Estimated by a model fitted to DFT

surrogate HSE06 gives the Liᵢ-V_{O} complex in monoclinic gallium oxide a pairing energy (> 0 is attractive) for (V_{O}–Liᵢ)• formed from V_{O}× + Liᵢ• of 0.17 eV.
ML-estimated HSE06 predicts that the Ti_{Hf}-Nb_{Hf} complex in monoclinic hafnium oxide [No. 14] has a pairing energy (> 0 is attractive) for (Nb_{Hf}–Ti_{Hf})′′ formed from Nb_{Hf}′ + Ti_{Hf}′ of -0.17 eV.
ML-estimated HSE06 predicts that the Sr_{Al}-N_{O} complex in alpha-alumina has a pairing energy (> 0 is attractive) for Fermi energy at the valence band edge of 2.05 eV.
ML-predicted HSE06 gives the Ca_{Ga}-Be_{Ga} complex in ZB gallium arsenide a pairing energy (> 0 is attractive) for (Be_{Ga}–Ca_{Ga})′ formed from Be_{Ga}′ + Ca_{Ga}′ + h⁺ of 0.1 eV.
estimated HSE06 gives a Mn interstitial next to Si-site vanadium in 4H-silicon carbide [No. 186] a pairing energy (> 0 is attractive) for (vanadium_{Si}–Mnᵢ)• formed from vanadium_{Si}× + Mnᵢ• of 1.36 eV.
surrogate HSE06 gives the Feᵢ-Al_{Ga} complex in wurtzite gallium nitride a pairing energy (> 0 is attractive) for (Al_{Ga}–Feᵢ)••• formed from Al_{Ga}× + Feᵢ••• of -0.04 eV.
surrogate HSE06 gives the Niᵢ-O_{N} complex in wurtzite aluminum nitride [No. 186] a pairing energy (> 0 is attractive) for Fermi energy at the valence band edge of -1.62 eV.